{"formula": "Na4Si2H", "sg": "C2/m", "xc": "ML-r2SCAN", "electron-phonon resistivity at 300 K [micro-ohm cm]": 29.6}